Surrogate-model predictions

Compound	Theory	Remark	Work of interfacial separation [J/m2]
Ni3Si(110)/Ir2P(111)	ML-estimated r2SCAN+rVV10	-	4.75
Na(110)/YTaO4(001)	ML-estimated r2SCAN+rVV10	this method failed a lab check: work of separation	0.7
Pm-3m YAg(110) on Pm-3n Mo3Ge(100)	ML-estimated r2SCAN+rVV10	-	2.97
Fm-3m ThN(100) on P21/c NdSe2(100)	ML-estimated r2SCAN+rVV10	this method failed a lab check: work of separation	1.51